Estimates from a network trained on simulations:

- amorphous Si0.31Ga0.29In0.28Zr0.12O1.71: ML-r2SCAN+rVV10 (remark: a learned potential made the glass) Young modulus 94 GPa
- BaY2Ge3O10 [P21/m], Ge_Y center: ML-r2SCAN with HSE06 band edges (remark: further charges may be stable) (0/+) thermodynamic transition level above the valence band edge 3.1 eV
- Mn12In4GaCo3 [P4/mmm]: ML-DFT-r2SCAN plasma energy 2.8 eV
- Al0.6875In0.3125As/Mg0.25Zn0.75Se heterostructure on a (001) InP substrate: ML-HSE06+SOC (remark: this method failed a lab check) band offset CBM(Zn0.75Mg0.25Se) − CBM(In0.3125Al0.6875As) -0.2 eV
- amorphous Al0.7B0.14Zr0.11Ca0.05O1.53: ML-r2SCAN+rVV10 (remark: a learned potential made the glass) volumetric mass density 3.3 g/cm^3
- MgSrAu4 [Immm]: ML-DFT-r2SCAN plasma energy 5.7 eV
- interface between Mo(110) and Sn-ended CaSnO3(010) (orthorhombic perovskite structure): ML-r2SCAN+rVV10 (remark: this method failed a lab check) work of separation 3.1 J m-2
- amorphous SiO2/HfO2 interface modified by an oxide layer of 75 at.% Ba and 25 at.% Sc on a cation basis: ML-DFT-r2SCAN (remark: a learned potential made the glass; this method failed a lab check; the HfO2 is largely crystalline) Vt shift -1.13 V
- GeAl2N3 [R3], Ge_Al center, in the growth that favours it most: ML-r2SCAN with HSE06 band edges (remark: further charges may be stable) energy of defect formation with the Fermi level at the gap centre 0.7 eV
- Cu4Zr7S16 [R3m]: ML-DFT-r2SCAN hole mass 1.1 mₑ
- ordered W0.5Mo0.5SeS [P-3m1]: ML-DFT-HSE06 formation energy from the elements -0.8 eV/atom
- Mg2CdAs2 [Ibca], Si_As center: ML-r2SCAN+rVV10 with HSE06 band edges (remark: further charges may be stable) (0/+) thermodynamic transition level above the valence band edge 0.1 eV